Estimated by a model fitted to DFT

a La(111) coating on layered boron nitride-type BN(0001) was studied in ML-predicted r2SCAN+rVV10 (remark: this method failed its lab check), where its work of separation equals 0.3 J/m². Within ML-predicted r2SCAN+rVV10, CsCl-type SmRh(100) with a tetragonal Zr$_{5}$Te$_{4}$(110) overlayer is found to have a work of separation of 2.2 J/m².